{"compound": "Ag(110) (Fm-3m) contact on CdSnAs₂(110) (I-42d)", "method": "ML-r2SCAN+rVV10 with HSE06 band edges", "remark": "this method failed a lab check", "electron barrier height [eV]": -0.22}
{"compound": "Fm-3m Ag(111) on P-4m2 Ga2AsP(100) [zincblende (110)]", "method": "ML-r2SCAN+rVV10 with HSE06 band edges", "remark": "this method failed a lab check", "electron barrier height [eV]": 1.15}
{"compound": "W₂C(101) (Pbcn) contact on 4H SiC(0001)B, fit 3", "method": "ML-r2SCAN+rVV10 with HSE06 band edges", "remark": "this method failed a lab check", "electron barrier height [eV]": 1.24}
{"compound": "V₂AlC(0001) (P6₃/mmc) contact on ZnGeN₂(010) (Pna2₁)", "method": "ML-r2SCAN+rVV10 with HSE06 band edges", "remark": "this method failed a lab check", "electron barrier height [eV]": 0.74}
{"compound": "TiSe(10-10) (P6₃/mmc) contact on BeS(111)B (F-43m), fit 2", "method": "ML-r2SCAN+rVV10 with HSE06 band edges", "remark": "this method failed a lab check", "electron barrier height [eV]": 1.75}
{"compound": "P63/mmc AuSn(10-11) on R-3c RhF3(0001)", "method": "ML-r2SCAN+rVV10 with HSE06 band edges", "remark": "this method failed a lab check", "electron barrier height [eV]": 1.30}
{"compound": "Ni(110) (Fm-3m) contact on La₂SiO₅(010) (P2₁/c), fit 3", "method": "ML-r2SCAN+rVV10 with HSE06 band edges", "remark": "this method failed a lab check", "electron barrier height [eV]": 2.46}
{"compound": "NiSb₂(010) (Pnnm) contact on CaMoO₄(001) (I4₁/a)", "method": "ML-r2SCAN+rVV10 with HSE06 band edges", "remark": "this method failed a lab check", "electron barrier height [eV]": 0.99}
{"compound": "FeNi₃(110) (Pm-3m) contact on Pb₂ZrTiO₆(110) (I4mm) [perovskite (100)]", "method": "ML-r2SCAN+rVV10 with HSE06 band edges", "remark": "this method failed a lab check", "electron barrier height [eV]": 1.01}
{"compound": "P42/mnm CrO2(110) on I222 Ag2BaSnSe4(001)", "method": "ML-r2SCAN+rVV10 with HSE06 band edges", "remark": "this method failed a lab check", "electron barrier height [eV]": 1.14}
{"compound": "Ir(110) (Fm-3m) contact on Bi₂O₂Se(101) (I4/mmm)", "method": "ML-r2SCAN+rVV10 with HSE06 band edges", "remark": "this method failed a lab check", "electron barrier height [eV]": -0.35}
{"compound": "MgAu(110) (Pm-3m) contact on ZrS₃(001) (P2₁/m)", "method": "ML-r2SCAN+rVV10 with HSE06 band edges", "remark": "this method failed a lab check", "electron barrier height [eV]": 0.21}